Values estimated by a neural network for known or invented materials (not calculations)

When Ni(111) on a MoSi2(101) substrate is calculated with ML-r²SCAN+rVV10 (remark: this method failed a lab check), the ideal work of separation is 4.33 J/m².

We ran ML-r²SCAN+rVV10 on Pb(111) on YF3(001) (β-YF3 structure) (remark: this method failed a lab check) and found that its ideal work of separation is 0.39 J/m².

When Pd(001) on AlPO4(10−12) (berlinite structure) is calculated with ML-r²SCAN+rVV10 (remark: this method failed a lab check), the ideal work of separation is 0.71 J/m².

When TiN(001) on a BaO(110) substrate is calculated with ML-r²SCAN+rVV10 (remark: this method failed a lab check), the ideal work of separation is 1.14 J/m².

When Nb(110) on La2SiO5(100) (X1 oxyorthosilicate structure) is calculated with ML-r²SCAN+rVV10 (remark: this method failed a lab check), the ideal work of separation is 1.38 J/m².

We ran ML-r²SCAN+rVV10 on La(001) on a Sc2Si2O7(111) substrate (remark: this method failed a lab check) and found that its ideal work of separation is 1.42 J/m².

When Pb(001) on a La-terminated La2SiO5(010) substrate is calculated with ML-r²SCAN+rVV10 (remark: this method failed a lab check), the ideal work of separation is 0.45 J/m².

We ran ML-r²SCAN+rVV10 on Cu3Au(111) on a NbB(010) substrate (remark: this method failed a lab check) and found that its ideal work of separation is 3.63 J/m².

When Re(0001) on a SrMoO4(001) substrate is calculated with ML-r²SCAN+rVV10 (remark: this method failed a lab check), the ideal work of separation is 1.08 J/m².

We ran ML-r²SCAN+rVV10 on Na(110) on a LiNbO3(11−20) substrate (remark: this method failed a lab check) and found that its ideal work of separation is 0.82 J/m².

When Na(110) on an IrO2(110) substrate is calculated with ML-r²SCAN+rVV10 (remark: this method failed a lab check), the ideal work of separation is 2.52 J/m².

We ran ML-r²SCAN+rVV10 on CuAu(101) on a Sr-terminated SrZrO3(010) substrate (remark: this method failed a lab check) and found that its ideal work of separation is 0.90 J/m².

We ran ML-r²SCAN+rVV10 on Cu(001) on a Ti2N(111) substrate (remark: this method failed a lab check) and found that its ideal work of separation is 2.86 J/m².

We ran ML-r²SCAN+rVV10 on Mg(0001) on a LiGaO2(100) substrate (remark: this method failed a lab check) and found that its ideal work of separation is 1.84 J/m².

When Ag(001) on a Mo2B(101) substrate is calculated with ML-r²SCAN+rVV10 (remark: this method failed a lab check), the ideal work of separation is 2.75 J/m².

We ran ML-r²SCAN+rVV10 on Pd(111) on a Mo-terminated MoB2(0001) substrate (remark: this method failed a lab check) and found that its ideal work of separation is 5.12 J/m².